Machine-learning estimates for real and hypothetical materials.

When Cd3In9Lu6P19Sc2 in #8 is calculated with ML-r2SCAN+rVV10, the predicted band gap is 0.8 eV. We ran ML-r2SCAN meta-GGA on La2SZn in #166 and found that its predicted band gap is 0.0 eV. We ran ML-r2SCAN meta-GGA on Li3NiO2 in #72 and found that its predicted band gap is 0.6 eV. When Ce2Gd6P4Se3 in #47 is calculated with ML-r2SCAN meta-GGA, the predicted band gap is 0.0 eV. When Al4AsIn3N12TiZn3 in #1 is calculated with ML-r2SCAN meta-GGA, the predicted band gap is 2.2 eV. When S3Sc6Si2Sn in #166 is calculated with ML-r2SCAN meta-GGA, the predicted band gap is 0.0 eV. When BaAg2SnAs in I4mm is calculated with ML-r2SCAN+rVV10, the predicted band gap is 0.0 eV. When Cd7MgTe8 in #216 is calculated with ML-r2SCAN+rVV10, the predicted band gap is 1.3 eV.